Properties predicted by machine learning for known or invented materials (not simulated directly):

Calculations on P63mc CdS(10-10) on I41/amd ScPO4(100) with ML-r²SCAN+rVV10 with HSE06 band edges yield a barrier height for holes going from the film to the substrate of 2.69 eV. Calculations on the trigonal SiO2(10-10)/SiGe(110) interface with ML-r²SCAN+rVV10 (remark: this method failed a lab check) yield an interfacial work of separation of 2.53 J/m^2. Calculations on an isolated Ir solute atom in bismuth (No. 166) with ML-r²SCAN+rVV10 yield a solution energy referenced to the solute's elemental chemical potential of 1.92 eV. Calculations on Zr2Ti4Al10V3Ru2 (No. 123) with ML-r2SCAN yield an enthalpy of formation of -0.49 eV atom⁻¹.